Surrogate-model predictions

Q: What does ML-r2SCAN+rVV10 give for Pm-3m RuAl(110) on Pnma LaLuO3(100) (remark: this method failed a lab check: work of separation)?
A: The work of interfacial separation is 1.74 J/m^2.

Q: What does ML-r2SCAN+rVV10 give for B1 HoN (100) on top of wurtzite-derived Mg2PN3 (100)?
A: The work of interfacial separation is 1 J/m^2.

Task: estimate the ML-r2SCAN+rVV10 result for P63/mmc Ho(0001) on Pm-3m MgPd(110).
Answer: work of interfacial separation 2.58 J/m^2

Task: estimate the ML-r2SCAN+rVV10 result for hexagonal NdGa2 (10-11) on top of orthorhombic CaAg (010).
Answer: work of interfacial separation 1.54 J/m^2

Q: What does ML-r2SCAN+rVV10 give for orthorhombic CaAg (001) on top of FeB-type TiB (101)?
A: The work of interfacial separation is 2.49 J/m^2.

Task: estimate the ML-r2SCAN+rVV10 result for Fm-3m YP(100) on R-3m KSmS2(10-14) (remark: this method failed a lab check: work of separation).
Answer: work of interfacial separation 0.5 J/m^2

Q: What does ML-r2SCAN+rVV10 give for inverse perovskite Ti3InN (100) on top of tetragonal CdSnP2 (100) (remark: this method failed a lab check: work of separation)?
A: The work of interfacial separation is 2.51 J/m^2.

Q: What does ML-r2SCAN+rVV10 give for cubic LaPd3 (100) on top of orthorhombic BaAg2 (011)?
A: The work of interfacial separation is 2.14 J/m^2.

Q: What does ML-r2SCAN+rVV10 give for tetragonal CdAs2 (100) on top of monoclinic Te2O5 (100)?
A: The work of interfacial separation is 1.83 J/m^2.

Q: What does ML-r2SCAN+rVV10 give for Pm-3m ScPt3(111) on Pmc21 AlGaN2(100) [wurtzite (11-20)] (remark: this method failed a lab check: work of separation)?
A: The work of interfacial separation is 2.48 J/m^2.

Task: estimate the ML-r2SCAN+rVV10 result for cubic TbHg (110) on top of tetragonal Nb5Si3 (110).
Answer: work of interfacial separation 2.92 J/m^2

Task: estimate the ML-r2SCAN+rVV10 result for body-centered cubic K (110) on top of hexagonal NbB2 (10-11).
Answer: work of interfacial separation 1.04 J/m^2

Task: estimate the ML-r2SCAN+rVV10 result for hexagonal WS2 (0001) on top of trigonal HfS2 (0001).
Answer: work of interfacial separation 0.28 J/m^2

Task: estimate the ML-r2SCAN+rVV10 result for cubic ZrO2 (111) on top of orthorhombic Y3TaO7 (110).
Answer: work of interfacial separation 3.27 J/m^2

Q: What does ML-r2SCAN+rVV10 give for I-42d CaGeN2(001) on I4/mmm XeF2(101)?
A: The work of interfacial separation is 1.33 J/m^2.

Task: estimate the ML-r2SCAN+rVV10 result for Fd-3m NdPt2(110) on P-62m TaN(10-11).
Answer: work of interfacial separation 2.92 J/m^2

Task: estimate the ML-r2SCAN+rVV10 result for hexagonal Tc (0001) on top of hexagonal WB2 (0001).
Answer: work of interfacial separation 5.6 J/m^2

Task: estimate the ML-r2SCAN+rVV10 result for F-43m CdTe(110) on P3221 CaIr2P2(10-10).
Answer: work of interfacial separation 0.95 J/m^2

Task: estimate the ML-r2SCAN+rVV10 result for B2 PrCd (111) on top of trigonal GeO2 (10-10) (remark: this method failed a lab check: work of separation).
Answer: work of interfacial separation 3.55 J/m^2

Q: What does ML-r2SCAN+rVV10 give for orthorhombic ScGe2 (021) on top of tetragonal SnO (001) (remark: this method failed a lab check: work of separation)?
A: The work of interfacial separation is 0.72 J/m^2.

Q: What does ML-r2SCAN+rVV10 give for fcc Cu (110) on top of tetragonal Ba2PbO4 (001) (remark: this method failed a lab check: work of separation)?
A: The work of interfacial separation is 1.36 J/m^2.

Task: estimate the ML-r2SCAN+rVV10 result for ilmenite-type CaSnO3 (10-14) on top of orthorhombic P (010).
Answer: work of interfacial separation 0.43 J/m^2

Task: estimate the ML-r2SCAN+rVV10 result for face-centered cubic Al (110) on top of orthorhombic Ba3P4 (010) (remark: this method failed a lab check: work of separation).
Answer: work of interfacial separation 0.8 J/m^2

Task: estimate the ML-r2SCAN+rVV10 result for hexagonal YCu5 (0001) on top of cubic CoGa (110).
Answer: work of interfacial separation 3.3 J/m^2

Q: What does ML-r2SCAN+rVV10 give for Rh (111)/rutile-structured SiO2 (100) (remark: this method failed a lab check: a work of adhesion's change between two substrates)?
A: The work of separation (WoS) is 0.43 J/m^2.

Task: estimate the ML-r2SCAN+rVV10 result for I4/mcm Ta2B(001) on P4/nmm CaHI(001) (remark: this method failed a lab check: work of separation).
Answer: work of interfacial separation 0.41 J/m^2

Q: What does ML-r2SCAN+rVV10 give for orthorhombic CuTe (001) on top of monoclinic HgCdO2 (100) (remark: this method failed a lab check: work of separation)?
A: The work of interfacial separation is 0.4 J/m^2.

Q: What does ML-r2SCAN+rVV10 give for hexagonal Pr (0001) on top of cubic YH2 (110)?
A: The work of interfacial separation is 1.53 J/m^2.

Task: estimate the ML-r2SCAN+rVV10 result for orthorhombic NiGe (011) on top of monoclinic Ag2ZnSiO4 (010) (remark: this method failed a lab check: work of separation).
Answer: work of interfacial separation 1.59 J/m^2

Q: What does ML-r2SCAN+rVV10 give for Pm-3m PrMg(111) on R-3m NiBr2(0001) (remark: this method failed a lab check: work of separation)?
A: The work of interfacial separation is 1.08 J/m^2.

Q: What does ML-r2SCAN+rVV10 give for hexagonal Ti3Se4 (10-10) on top of cubic ZrIr3 (111)?
A: The work of interfacial separation is 2.35 J/m^2.

Task: estimate the ML-r2SCAN+rVV10 result for hexagonal Ru (0001) on top of cubic TiNiSn (110) (remark: this method failed a lab check: work of separation).
Answer: work of interfacial separation 4.3 J/m^2